Neural-network predictions for materials that may not exist (not calculations):

- Mg2ZrZn8S12 in P3m1, No. 156: ML-r2SCAN static dielectric constant κ 10.3
- CaGe2PN7 in P-6, No. 174: ML-r²SCAN+U and HSE06 static dielectric constant κ 11.5
- Ca3TeO6 in R-3, No. 148: ML-r2SCAN static dielectric constant κ 9.0
- Bi24Nb2S41 in P222, No. 16: ML-r2SCAN static dielectric constant κ 70
- Mn2GeO4 in Pnma: ML-r²SCAN+U, with HSE06's ε∞ static dielectric constant κ 10.2
- LaMgB5O10 in P-1: ML-r2SCAN static dielectric constant κ 8.5
- Na2Ba3Cu2Sb2S10 in C2/m, No. 12: ML-r²SCAN and r²SCAN+rVV10 static dielectric constant κ 13.9
- KGaPo2 in I4/mcm, No. 140: ML-r²SCAN+rVV10 static dielectric constant κ 12.6